# Learned estimates of DFT results for materials that may not exist

ML-HSE predicts that the (10-1) surface of Nd2DyRuO6 (P21/c) (from the bulk band edges) (remark: 4f levels left out) has an ionisation energy of 4.72 eV.

ML-r2SCAN+rVV10 predicts that the (0001) ordered SrTe0.5Se0.5 surface (R-3m) (from the bulk band edges) has an ionisation energy of 5.72 eV.

ML-r2SCAN+U gives a (112)-oriented surface of CrNbO4 (chromium niobate) (Cmcm) (from the bulk band edges) an ionisation energy of 6.80 eV.

ML-HSE gives the (110) SnMgRb2Te4 surface (I-42m) (from the bulk band edges) an ionisation energy of 3.69 eV.